Read every value below as a machine-learned estimate of what the stated method would give, not as a calculation or measurement. Some random noise has been added.

For an interface holding 7.4e14 atoms/cm² of P between Sn(100) and TiSi2(001) (C49 structure) (remark: not checked against measurements), the relaxed separation energy per unit area expected from ML-r2SCAN is 0.5 J/m2.
The ML-r2SCAN result for the relaxed work of separation (cost per unit area of detaching the film, with the impurity on the more favourable face) of Rh(001) deposited over F at a coverage of 0.58 ML on monazite-type LaPO4(010) (remark: not checked against measurements) is 0.7 J/m².
For the relaxed separation energy per unit area of the Na(110)/Sc2O3(110) (bixbyite structure) interface after the addition of an amount of B equivalent to 0.42 ML (remark: not checked against measurements), ML-r2SCAN yields about 0.4 J/m2.
If you need the work of separation (relaxed, with the impurity staying on whichever surface gives the lower energy) for Ag(111) bonded to Ca-ended CaTiO3(010) (orthorhombic perovskite structure) with 1.1e15 F atoms per square centimetre in between (remark: this method failed a lab check: a work of adhesion's change between two substrates), ML-r2SCAN+rVV10 gives about 1.85 J/m².
ML-r2SCAN+rVV10 puts the work of separation for In2O3(110) (bixbyite structure) covered first with C at a coverage of 0.56 ML and then with Au(001) (remark: this method failed a lab check: a work of adhesion's change between two substrates) at 1.3 J/m2.
At the ML-r2SCAN+rVV10 level, the relaxed separation energy per unit area for Sn(100) on tetragonal zirconia-type ZrO2(001) with 5.6e14 atoms/cm² of B between them (remark: this method failed a lab check: a work of adhesion's change between two substrates) is 0.55 J/m2.
The ML-r2SCAN data give the work of separation (relaxed, with the impurity staying on whichever surface gives the lower energy) for Pt(111) on monoclinic tungsten trioxide-type WO3(010) with C at an areal density of 10.8 nm^-2 between them (remark: not checked against measurements) as about 0.5 J/m².
Modelling the Na(110)/B-ended aluminium diboride-type TiB2(0001) interface with 4.2 N atoms per square nanometre (remark: this method has passed no lab check, and failed one on pairs that react) with ML-r2SCAN+rVV10, one finds that the interfacial work of separation is about 2.7 J/m².
At the ML-r2SCAN level, the interfacial work of separation (both surfaces relaxed, impurity retained by the one that binds it more strongly) for TiAl(101)/olivine-type BeAl2O4(101) with 3.5 atoms of Cl per square nanometre between film and substrate (remark: not checked against measurements) is 0.2 J/m².
Within the ML-r2SCAN approximation, the relaxed work of separation (cost per unit area of detaching the film, with the impurity on the more favourable face) for Ni(111) deposited over O at an areal density of 7.5 nm^-2 on ZrO2(001) (baddeleyite structure) (remark: not checked against measurements) takes the value 0.7 J/m2.
What does ML-r2SCAN+rVV10 give for the work of separation of an overlayer of Sb(0001) on C-ended W2C(110) (ζ-Fe2N structure) with C at a dose of 9.2e14 cm^-2 at the buried interface (remark: this method has passed no lab check, and failed one on pairs that react)? 0.4 J/m2.
For ThO2(110) (fluorite structure) coated with TiN(001), with a sheet density of 8.3e14 S atoms per cm² at the boundary (remark: this method failed a lab check: a work of adhesion's change between two substrates), ML-r2SCAN+rVV10 gives the relaxed separation energy per unit area as 0.8 J/m2.
Using ML-r2SCAN+rVV10, we find that the relaxed separation energy per unit area for a film of Ir(111) on B-type pentoxide-type Ta2O5(110) with O at 10.9 atoms per nm² at the interface (remark: this method failed a lab check: a work of adhesion's change between two substrates) is 0.43 J/m².
For the film-substrate work of separation (including relaxation, with the impurity remaining on the surface where it is more stable) for Rh(111) in contact with ZrSiO4(100) (zircon structure) across an interface containing 5.1 N atoms per square nanometre (remark: this method failed a lab check: a work of adhesion's change between two substrates), the ML-r2SCAN+rVV10 value is 0.71 J/m².
With exchange and correlation described by ML-r2SCAN+rVV10, the work of separation (relaxed separated slabs minus the joined interface, per unit area, with the impurity on its preferred side) for Mo(110) on CoSi(110) (FeSi structure) with a sheet density of 6.2e14 C atoms per cm² between them (remark: this method has passed no lab check, and failed one on pairs that react) is about 3.6 J/m2.
The ML-r2SCAN+rVV10 value of the impurity-modified work of separation for an overlayer of Nb(110) on TiAl-ended Ti3AlN(111) (antiperovskite structure) with O at an areal density of 6.9 nm^-2 at the buried interface (remark: this method has passed no lab check, and failed one on pairs that react) is about 3.42 J/m2.
We consider an overlayer of Ag(111) on Ti-ended Ti5Si3(10-11) (Mn5Si3 structure) with an amount of S equivalent to 1/2 ML at the buried interface (remark: this method has passed no lab check, and failed one on pairs that react), for which the ML-r2SCAN+rVV10 relaxed work of separation is about 0.74 J/m².
With ML-r2SCAN+rVV10, the relaxed film-substrate work of separation for the Mo(110)-on-Sr-ended SrHfO3(010) (orthorhombic perovskite structure) interface carrying 6.0 atoms of H per square nanometre (remark: this method failed a lab check: a work of adhesion's change between two substrates) is 0.8 J/m2.
